Crystal & Method & Remark & Work of separation [J/m²] \\
\hline
Fm-3m SrF2(110) on Pm-3n Mo3Ge(111) & ML-r²SCAN+rVV10 & this method failed a lab check & 1.20 \\
I4/mcm TiSb2(101) on R-3c Cr2O3(01-12), fit 2 & ML-r²SCAN+rVV10 & this method failed a lab check & 1.29 \\
Pbcn W2C(010) on R-3c FeBO3(0001) & ML-r²SCAN+rVV10 & this method failed a lab check & 2.44 \\
TaN(10$\bar{1}$0) (P$\bar{6}$2m)/Mg(0001) (P6$_3$/mmc) & ML-r²SCAN+rVV10 & this method failed a lab check & 2.75 \\
CaBr$_2$(100) (Pnnm)/LaRu$_2$(110) (Fd$\bar{3}$m) & ML-r²SCAN+rVV10 & this method failed a lab check & 0.99 \\
RuAl(110) (Pm$\bar{3}$m)/Sr$_3$Sn$_2$O$_7$(100) (Cmcm) & ML-r²SCAN+rVV10 & this method failed a lab check & 0.97 \\
P-3m1 La2O3(0001) on Fd-3m Si(110), fit 3 & ML-r²SCAN+rVV10 & this method failed a lab check & 1.46 \\
Ti$_2$N(210) (P4$_2$/mnm)/LaCu$_2$(10$\bar{1}$0) (P6/mmm), coincidence cell 4 & ML-r²SCAN+rVV10 & this method failed a lab check & 3.32 \\
Ti$_2$AlN(0001) (P6$_3$/mmc)/TiO$_2$(110) (P4$_2$/mnm) & ML-r²SCAN+rVV10 & this method failed a lab check & 3.20 \\
ZnS(110) (F$\bar{4}$3m)/CuBSe$_2$(101) (I$\bar{4}$2d) & ML-r²SCAN+rVV10 & this method failed a lab check & 0.62 \\
Pt$_2$Ge$_3$(100) (Pnma)/CeO$_2$(111) (Fm$\bar{3}$m) & ML-r²SCAN+rVV10 & this method failed a lab check & 1.47 \\
FeF$_2$(101) (P4$_2$/mnm)/CaAgAs(10$\bar{1}$0) (P$\bar{6}$2m) & ML-r²SCAN+rVV10 & this method failed a lab check & 1.41 \\
La(0001) (P6$_3$/mmc)/Mo(110) (Im$\bar{3}$m), coincidence cell 3 & ML-r²SCAN+rVV10 & this method failed a lab check & 3.11 \\
P4/nmm WO3(001) on R-3m MgCN2(01-12) & ML-r²SCAN+rVV10 & this method failed a lab check & 0.41 \\
Cmcm NiB(010) on Fd-3m LaMg2(100) & ML-r²SCAN+rVV10 & this method failed a lab check & 2.63 \\
Ca$_2$Ge(100) (Pnma)/Te$_2$O$_5$(100) (P2$_1$) & ML-r²SCAN+rVV10 & this method failed a lab check & 3.83 \\